Machine-learning estimates, not calculations

We ran estimated HSE06 on the -1 state of substitutional O on the C sublattice diffusing with a C vacancy in 4H-SiC and found that its hopping barrier for long-range diffusion is 3.29 eV.
When interstitial O directly beside the C-on-O substitution in α-quartz SiO2 (P3221) is calculated with ML-predicted HSE06 (remark: shallow levels aren't counted), the transition level below conduction band (-1/-2) is 1.09 eV.
When the 1NN complex of the Ni interstitial with an extra H atom between lattice sites in monoclinic HfO2 (P21/c) is calculated with estimated HSE06, the energy gain upon H_i(-1) + Ni_i(0) → H_i–Ni_i(-1) is 0.46 eV.
When vacancy-assisted C on O sites (with V_O) [+2] in ZrO2 (monoclinic) is calculated with ML-HSE06, the activation energy for migration is 2.26 eV.
We ran estimated HSE06 on S on O's site next to Sn on In's site in bixbyite In2O3 (remark: shallow levels aren't counted) and found that its transition level for +3/+1 relative to the VBM is 1.12 eV.
When the P_O-V_Al pair in α-Al2O3 (R-3c) is calculated with ML-predicted HSE06, the binding energy associated with P_O(0) + v_Al(-3) → P_O–v_Al(-3) is 0.91 eV.
We ran surrogate HSE on a pair made of an interstitial beryllium atom and vanadium at a substitutional site in c-silicon and found that its complex binding energy (energy released on pairing) for (vanadium_Si–Be_i)^{•} formed from vanadium_Si^{•} + Be_i^{×} is 1.13 eV.
We ran ML-estimated HSE06 on B on C's site next to F on C's site in C (Fd-3m) (remark: shallow levels aren't counted) and found that its energy of the +1/0 transition below the conduction band bottom is 3.11 eV.
When the Cl interstitial and Sb at a site normally held by Ge on neighbouring sites in germanium is calculated with ML-HSE06, the association energy for Sb_Ge(+1) + Cl_i(0) + e⁻ → Sb_Ge–Cl_i(0) is 0.34 eV.
When one H atom in an interstitial position next to As on the N sublattice in beta-Si3N4 is calculated with estimated HSE06, the binding energy (positive if they attract) (As_N(0) + H_i(-1) → As_N–H_i(-1)) is 0.48 eV.
We ran surrogate HSE06 on interstitial Ta in charge state +4 in SiGe (ordered zinc-blende) and found that its activation energy for migration is 1.96 eV.
When a complex of one C atom in place of a host N atom and a single Cl atom replacing N at nearest-neighbour separation in wurtzite AlN is calculated with estimated HSE06, the pair binding energy at total charge +1 is 1.23 eV.